According to ML-DFT (r2SCAN), MnPdGe in P-62m, No. 189 has a visible light transmittance of a 10 nm film of 27.0 %.
According to ML-DFT (r2SCAN), Sr2Co3 in Cmce, No. 64 has a Poisson's coefficient ν of 0.302.
According to ML-r²SCAN+rVV10, Sr20CaSc3Bi16 in C2/m, No. 12 has an absorption cross section per unit volume of a small sphere in water from 700 to 1350 nm of 1.77 μm²/μm³.
At the ML-DFT (r2SCAN) level, Ba2Pt6GaSn in R-3m shows a N(EF) of 0.403 per eV per atom.
At the ML-DFT (r2SCAN) level, Cs3FeHg12F36 in P6/mmm shows an ε2 at 3 eV excluding the intraband (Drude) term of 0.459.
According to ML-DFT (r2SCAN), a neutral O vacancy in Ca2TaWO6 in P21/m, No. 11 has a change in net magnetic moment per vacancy of 0.009 μ_B.
According to ML-DFT (r2SCAN), Sr2Cu4AlSn3 in P-4m2, No. 115 has an elastic stiffness constant C33 of 103 GPa.
At the ML-DFT (r2SCAN) level, Zn3Ga2S6 in R3 shows a hole Fröhlich parameter αh of 1.76.